Compound, Symmetry, System, Method, Remark, Transition level above valence band (+1/0) [eV]
ordered GaSb0.75As0.25, P-43m, O_{As} center, ML-r²SCAN+rVV10 with HSE06 band edges, further charges may be stable, 0.29
Cd3Se2S, Cc, interstitial S, ML-r²SCAN+rVV10 with HSE06 band edges, further charges may be stable, 0.37
MgSeO4, Cmcm, S on O's site, ML-r²SCAN with HSE06 band edges, further charges may be stable, 2.95
LiBaAs, P-6m2, Mg on Li's site, ML-hybrid DFT (HSE06), further charges may be stable, 1.06
ZnAl10O16, R3m, Er on Zn's site, ML-hybrid DFT (HSE06), further charges may be stable; 4f levels left out, 6.17
Ba2Sc2(B2O5)(BO3)2, C2/c, I_{O} center, ML-DD-RSH-CAM, further charges may be stable, 5.68
ordered inverse spinel magnesium gallate, P4122, O_{i} center, ML-r²SCAN with HSE06 band edges, further charges may be stable, 1.39
Cu2ZnSiTe4, I-42m, Ta_{Si} center, ML-r²SCAN+rVV10 with HSE06 band edges, further charges may be stable, 0.37
Ba5Se4S, Immm, Pr on Ba's site, ML-r²SCAN+rVV10 with HSE06 band edges, further charges may be stable; 4f levels left out, 2.80
SrY4Si5S17, P21/m, Y_{Sr} center, ML-hybrid DFT (HSE06), further charges may be stable, 2.90
TmAgSe2, P212121, Br_{Se} center, ML-hybrid DFT (HSE06), further charges may be stable; 4f levels left out, 2.03
CsNiCl3-type caesium cadmium bromide, -, Cd_{i} center, ML-hybrid DFT (HSE06), further charges may be stable, 2.58
Li2TaNbO6, R3, O vacancy, ML-DD-RSH-CAM, further charges may be stable, 5.33
Zn4SiGe3Sb8, C2/c, Sb on Zn's site, ML-hybrid DFT (HSE06), further charges may be stable, 0.53
InAlO3, P63/mmc, Si_{Al} center, ML-DD-RSH-CAM, further charges may be stable, 5.49
thoreaulite (SnTa2O6), -, S_{O} center, ML-hybrid DFT (HSE06), further charges may be stable, 0.51
Li5Mg2AlP4, I-42m, Fe_{Li} center, ML-hybrid DFT (HSE06), further charges may be stable, 1.41
DyTeI, R-3m, Zr_{Dy} center, ML-hybrid DFT (HSE06), further charges may be stable; 4f levels left out, 1.32
AgAlSe2 (silver aluminium selenide), I-42d, Al_{i} center, ML-hybrid DFT (HSE06), further charges may be stable, 2.18
FrK2Ho(PO4)2, P-3m1, V_{O} center, ML-hybrid DFT (HSE06), further charges may be stable; 4f levels left out, 2.48
Bi2OS2, P4/nmm, N_{Bi} center, ML-hybrid DFT (HSE06), further charges may be stable, 0.26
Y3AlO6, Cmc21, Cl_{O} center, ML-r²SCAN with HSE06 band edges, further charges may be stable, 5.17
LiBaN, P213, V_{Li} center, ML-r²SCAN+rVV10 with HSE06 band edges, further charges may be stable, 0.43
ZnGaON, Pca21, F_{O} center, ML-r²SCAN with HSE06 band edges, further charges may be stable, 2.67
Br2Se3, P-1, Br on Se's site, ML-r²SCAN+rVV10 with HSE06 band edges, further charges may be stable, 0.78
MgBeSi2As4, I-4, O_{As} center, ML-hybrid DFT (HSE06), further charges may be stable, 0.66
Li2CN2, I4/mmm, interstitial Au, ML-hybrid DFT (HSE06), further charges may be stable, 2.43
Sr4GaON3, Pbca, V_{O} center, ML-r²SCAN with HSE06 band edges, further charges may be stable, 1.58
Ba4YBi2TaO12, P2/m, O vacancy, ML-DD-RSH-CAM, further charges may be stable, 1.57
Ca3SiO, Imma, V_{Si} center, ML-hybrid DFT (HSE06), further charges may be stable, 0.57
kappa-aluminum oxide, -, Ti_{Al} center, ML-hybrid DFT (HSE06), further charges may be stable, 3.97
Cd2ZnSe2S, Cmc21, Sm_{Cd} center, ML-r²SCAN+rVV10 with HSE06 band edges, further charges may be stable; 4f levels left out, 2.03